ML-r2SCAN predicts that Ta7V6 in R-3m has a SOC-corrected cohesive energy of 6.24 eV/atom.

ML-r2SCAN predicts that Ge1 Na1 Te2 in No. 10 has an inverse volume compressibility of 20 GPa.

ML-r2SCAN predicts that Al3 Zn1 in No. 194 has a ħω_p (intraband, unscreened) of 10.13 eV.

ML-r2SCAN gives a-FeZnSi (atomic ratio Fe:Zn:Si = 69:17:14) (remark: a learned potential made the glass) an average coordination number of 12.4.